| formula | theory | remark | φBn [eV] |
|---|---|---|---|
| I4/m Nb4N5(100) on P3121 GeO2(10-11), fit 2 | ML-r2SCAN+rVV10 with HSE06 band edges | this method failed a lab check | 0.8 |
| film of monoclinic Pt3Si(10-1) on rhombohedral AgScO2(01-12) | ML-r2SCAN+rVV10 with HSE06 band edges | this method failed a lab check | 1.6 |
| Im-3m Na(110) on R-3m RbNdO2(0001) | ML-r2SCAN+rVV10 with HSE06 band edges | this method failed a lab check; 4f levels left out | 4.2 |
| film of monoclinic Nb2Se3(10-1) on tetragonal CuInS2(110) | ML-r2SCAN+rVV10 with HSE06 band edges | this method failed a lab check | 0.4 |
| film of orthorhombic Cu3Ge(100) on ε-GaSe(0001) | ML-r2SCAN+rVV10 with HSE06 band edges | this method failed a lab check | 0.7 |
| film of TiSi2(001) [Cmcm] on tetragonal SrWO4(001), fit 4 | ML-r2SCAN+rVV10 with HSE06 band edges | this method failed a lab check | 1.1 |
| film of marcasite-type NiSb2(010) on hexagonal InGaO3(10-10) | ML-r2SCAN+rVV10 with HSE06 band edges | this method failed a lab check | 0.4 |
| film of cubic LaPt2(111) on tetragonal ScPO4(110) | ML-r2SCAN+rVV10 with HSE06 band edges | this method failed a lab check | 1.7 |
| film of orthorhombic YSi(010) on orthorhombic Sr2PdO3(001) | ML-r2SCAN+rVV10 with HSE06 band edges | this method failed a lab check | 0.4 |
| film of cubic LuRh2(100) on cubic Mg2Sn(111) | ML-r2SCAN+rVV10 with HSE06 band edges | this method failed a lab check | 0.1 |
| film of rock-salt NbN(100) on cubic Rb2O(111), fit 3 | ML-r2SCAN+rVV10 with HSE06 band edges | this method failed a lab check | 2.1 |
| film of L12 NbRh3(100) on tetragonal BaMoO4(001) | ML-r2SCAN+rVV10 with HSE06 band edges | this method failed a lab check | 1.0 |
| I4/mmm TiAl3(001) on Pnma Sr3GeO(010) | ML-r2SCAN+rVV10 with HSE06 band edges | this method failed a lab check | 0.8 |
| film of tetragonal TiAl3(101) on rhombohedral InGaZnO4(11-20) | ML-r2SCAN+rVV10 with HSE06 band edges | this method failed a lab check | -0.1 |
| film of MgCu2-type ScNi2(111) on tetragonal InGaAs2(100) [zincblende (110)] | ML-r2SCAN+rVV10 with HSE06 band edges | this method failed a lab check | 0.0 |
| film of Fe2P-type Pd2Si(10-10) on monoclinic YNbO4(010), fit 2 | ML-r2SCAN+rVV10 with HSE06 band edges | this method failed a lab check | 0.6 |